Predictions of a model fitted to DFT for materials that may not exist:

- non-crystalline Ga3Te97: ML-r2SCAN with HSE06's shift (remark: a learned potential made the glass; this method failed a lab check) predicted optical gap E_opt from Tauc extrapolation 0.49 eV